Properties predicted by machine learning for known or invented materials (not calculations):

amorphous 61.1ZrO<sub>2</sub>·19.8Na<sub>2</sub>O·19.2WO<sub>3</sub> | ML-r2SCAN with HSE06's shift (remark: a learned potential made the glass; this method failed a lab check) | predicted Tauc gap 4.45 eV
amorphous 71HfO<sub>2</sub>·15.5Al<sub>2</sub>O<sub>3</sub>·13.5La<sub>2</sub>O<sub>3</sub> | ML-r2SCAN with HSE06's shift (remark: a learned potential made the glass; this method failed a lab check) | predicted Tauc gap 5.64 eV